These calculated values have been blurred a little, so none is exact.

The approximate HSE06 value of the barrier to long-range migration in three dimensions for diffusion of the Sn_In-Va_In complex in diindium trioxide (In2O3) (Ia-3, No. 206, bixbyite, 2- charge state) is about 3.44 eV.
According to approximate HSE06, the association energy (neutral pair from neutral constituents, positive means attraction) for the P_Si–P_Si complex in elemental silicon (Si) equals -0.21 eV.
Q: What is the approximate r²SCAN upper bound to the energy barrier for migration in three dimensions for diffusion of the N_O-Va_O complex in aluminum(III) oxide (Al2O3) (C2/m, No. 12, θ-phase, 1- charge state) (remark: At the highest saddle the closed shell isn't the lowest electronic state)? A: about 5.3 eV.
If you need the n-type barrier height for Pm-3m ScAl3(111) on P41212 SiO2(101) (remark: this method failed a lab check: a barrier's change between two metals on one substrate), approximate r2SCAN+rVV10 with HSE06 band edges gives about 2.65 eV.
